Learned estimates of DFT results

Calculations on CrTl3Br6 [P2_1/c] with ML-r²SCAN+U+rVV10 yield a hole mass of 1.22 m_e.
With ML-r2SCAN, we obtain for NbYF6 [Cmmm] a hole mass of 7.8 m_e.
Calculations on Zn2Nb4Ti2Cs6S2O17 [P-1] with ML-r²SCAN+rVV10 yield a hole mass of 12.4 m_e.
Calculations on NbZrLiO5 [C2/c] with ML-r2SCAN yield a hole mass of 2.79 m_e.
Calculations on C8H12N2O6 [P2_1/c] with ML-r²SCAN+rVV10 yield a hole mass of 9.9 m_e.
With ML-r²SCAN+rVV10, we obtain for H12C10NClO [P2_1] a hole mass of 8.6 m_e.
Calculations on RbSbSe3 [P3_121] with ML-HSE06 with spin-orbit coupling where it matters, averaged at 300 K, over all directions yield a mean hole mass in HSE06 of 0.95 mₑ.
Calculations on Mg5S3O6 [Imma] with ML-r²SCAN+rVV10 yield a hole mass of 1.63 m_e.
Calculations on KGa2Br3 [I4/mmm] with ML-r²SCAN+rVV10 yield a hole mass of 0.39 m_e.
With ML-r2SCAN, we obtain for Ti4YLa3O14 [R-3m] a hole mass of 1.87 m_e.
With ML-r2SCAN, we obtain for Li2Ca3GeTe3Rh2Se6 [Imm2] a hole mass of 0.92 m_e.
With ML-r2SCAN, we obtain for Np3AlBa4O12 [C2/m] a hole mass of 15.2 m_e.
With ML-r²SCAN+rVV10, we obtain for lead selenohypodiphosphate [P2_1/c] a hole mass of 1.12 m_e.
Calculations on silicon monoarsenide [C2/m] with ML-r²SCAN+rVV10 yield a hole mass of 0.50 m_e.
With ML-r2SCAN, we obtain for KBrO2 [Cmcm] a hole mass of 1.91 m_e.
Calculations on MgCd4AlGaO8 [R3m] with ML-r²SCAN, averaged at 300 K, over all directions yield a mean hole mass of 2.52 mₑ.
Calculations on AlCdAsSe [P3m1] with ML-r²SCAN+rVV10 yield a hole mass of 0.64 m_e.
With ML-r²SCAN+rVV10, we obtain for In2Ge3Te5Se3 [P-1] a hole mass of 1.01 m_e.
With ML-r2SCAN, we obtain for RbBe2P3O10 [C2/c] a hole mass of 12.6 m_e.
With ML-r²SCAN+rVV10, we obtain for Hg2SiSe2Te [C2/m] a hole mass of 0.55 m_e.
With ML-r2SCAN, we obtain for Cd3Cu4Ag2F15 [Cc] a hole mass of 16.5 m_e.
With ML-r²SCAN+rVV10, we obtain for EuInAlTe4 [P4/nbm] a hole mass of 10.7 m_e.
Calculations on CdCu2I4 [I-42m] with ML-r²SCAN+rVV10 yield a hole mass of 1.36 m_e.
With ML-r²SCAN+rVV10, we obtain for Sr3GeN3 [R-3] a hole mass of 1.17 m_e.